Ca3Hf on Al2O3, interfacial oxygen 2 nm⁻² / ML-DFT-r2SCAN (remark: a learned potential made the glass) / unrelaxed work of adhesion: 3.0 J m⁻²
ZnSi3 on Al2O3, interfacial oxygen 2 nm⁻² / ML-DFT-r2SCAN (remark: a learned potential made the glass) / unrelaxed work of adhesion: 2.1 J m⁻²
Pt3Ag on SiO2 / ML-DFT-r2SCAN (remark: a learned potential made the glass) / unrelaxed work of adhesion: 0.4 J m⁻²
LaMg on Al2O3, interfacial oxygen 7 nm⁻² / ML-DFT-r2SCAN (remark: a learned potential made the glass) / unrelaxed work of adhesion: 2.6 J m⁻²
largely disordered HfSr on ZrO2 / ML-DFT-r2SCAN (remark: a learned potential made the glass) / unrelaxed work of adhesion: 4.1 J m⁻²
crystalline Ni3Nb on HfO2 / ML-DFT-r2SCAN (remark: a learned potential made the glass) / unrelaxed work of adhesion: 2.9 J m⁻²
PdCa on Al2O3 / ML-DFT-r2SCAN (remark: a learned potential made the glass) / unrelaxed work of adhesion: 2.1 J m⁻²
largely disordered Zr3Ni on amorphous HfO2 / ML-DFT-r2SCAN (remark: a learned potential made the glass) / unrelaxed work of adhesion: 3.9 J m⁻²
Ir3Zr on HfO2, interfacial oxygen 7 nm⁻² / ML-DFT-r2SCAN (remark: a learned potential made the glass) / unrelaxed work of adhesion: 3.6 J m⁻²
crystalline Ba3Mg on ZrO2 / ML-DFT-r2SCAN (remark: a learned potential made the glass) / unrelaxed work of adhesion: 3.0 J m⁻²
crystalline SiLa on ZrO2 / ML-DFT-r2SCAN (remark: a learned potential made the glass) / unrelaxed work of adhesion: 3.2 J m⁻²
crystalline IrNb on Al2O3 / ML-DFT-r2SCAN (remark: a learned potential made the glass) / unrelaxed work of adhesion: 3.3 J m⁻²